compound, theory, remark, density [g cm⁻³]
amorphous Ti67Al18Ba15 oxide, ML-r²SCAN+rVV10, a learned potential made the glass, 4.10
melt-quenched amorphous As20Se32Si14Te34, ML-r²SCAN+rVV10, a learned potential made the glass, 4.48
melt-quenched amorphous As27S9Sb44Se20, ML-r²SCAN+rVV10, a learned potential made the glass, 5.33
melt-quenched amorphous Ta0.46Ti0.28Si0.26O2.23, ML-r²SCAN+rVV10, a learned potential made the glass, 5.29
"melt-quenched amorphous AlZrHfYOxNy (Al:Zr:Hf:Y = 45:32:18:5, O:N = 88:12)", ML-r²SCAN+rVV10, a learned potential made the glass, 5.46
a-B7Co87Ge6, ML-r2SCAN, a learned potential made the glass, 8.70
melt-quenched amorphous Ti0.6Nb0.4O2.2, ML-r²SCAN+rVV10, a learned potential made the glass, 4.20
amorphous Si80Y11B9 oxynitride with 14% N, ML-r²SCAN+rVV10, a learned potential made the glass, 2.66
amorphous Al25P29Hf46, ML-r²SCAN+rVV10, a learned potential made the glass, 9.19
"melt-quenched amorphous AlTeSiOxNy (Al:Te:Si = 35:33:32, O:N = 74:26)", ML-r²SCAN+rVV10, a learned potential made the glass, 3.96
amorphous Ga28Ge7Se65, ML-r²SCAN+rVV10, a learned potential made the glass, 4.58
amorphous Si70Y30 oxynitride with 10% N, ML-r²SCAN+rVV10, a learned potential made the glass, 3.35
melt-quenched amorphous Si0.62Al0.25Ti0.13O1.875, ML-r²SCAN+rVV10, a learned potential made the glass, 2.51
amorphous Zn61Ge34In5 oxide, ML-r²SCAN+rVV10, a learned potential made the glass, 5.18
melt-quenched amorphous Al0.88Si0.07Hf0.05O1.56, ML-r²SCAN+rVV10, a learned potential made the glass, 3.55
a-Ba38Cu48Zr14, ML-r2SCAN, a learned potential made the glass, 5.37
melt-quenched amorphous Ca0.57Nb0.36Ti0.07O1.61, ML-r²SCAN+rVV10, a learned potential made the glass, 3.83
amorphous Hf87Sr13 oxide, ML-r²SCAN+rVV10, a learned potential made the glass, 8.77
melt-quenched amorphous Ge24Nb7Se69, ML-r²SCAN+rVV10, a learned potential made the glass, 4.21
amorphous Ni41Pt40Ta19, ML-r2SCAN, a learned potential made the glass, 15.52
amorphous N98Sr2 oxide, ML-r²SCAN+rVV10, a learned potential made the glass, 3.32
amorphous Zr29Sc24Ta24Ti23 oxide, ML-r²SCAN+rVV10, a learned potential made the glass, 5.58
melt-quenched amorphous B42Fe52Ta6, ML-r2SCAN, a learned potential made the glass, 7.92
melt-quenched amorphous Si0.59La0.3Zr0.11O1.85, ML-r²SCAN+rVV10, a learned potential made the glass, 4.05
amorphous Ba77Al19Sb4 oxide, ML-r²SCAN+rVV10, a learned potential made the glass, 5.28
"melt-quenched amorphous NbHfSiOxNy (Nb:Hf:Si = 68:18:14, O:N = 34:66)", ML-r²SCAN+rVV10, a learned potential made the glass, 5.84
a-Co10Mo65Si8Zr17, ML-r2SCAN, a learned potential made the glass, 8.73
a-Al36Ta12Zr52, ML-r2SCAN, a learned potential made the glass, 6.52
melt-quenched amorphous Ti0.79Al0.18W0.03O1.94, ML-r²SCAN+rVV10, a learned potential made the glass, 3.94
a-Fe74Ge19Ni7, ML-r2SCAN, a learned potential made the glass, 7.80
melt-quenched amorphous Ta0.36Te0.26Bi0.24Ti0.14O2.06, ML-r²SCAN+rVV10, a learned potential made the glass, 6.90
a-As4B17Zr79, ML-r²SCAN+rVV10, a learned potential made the glass, 6.29